| Crystal | Functional | Remark | Work of adhesion Wad for rigid separation [J m-2] |
|---|---|---|---|
| WSi on amorphous SiO2 | ML-r2SCAN meta-GGA | a learned potential made the glass | 0.5 |